Estimated by a model fitted to DFT

The F-on-O substitution adjacent to Sc substituting for Al in corundum (Al2O3) was studied in ML-predicted HSE06, where its binding energy of the -1 complex equals 1.28 eV.